Values estimated by a neural network for possibly hypothetical materials (not simulated directly):

ML-r2SCAN meta-GGA run on Sr2Ti4Co8CuPt7 in P1 finished: bulk modulus = 132 GPa
ML-r2SCAN meta-GGA run on Mn15 Ni16 Zn1 in Fm3̄m, #225 finished: bulk modulus = 159 GPa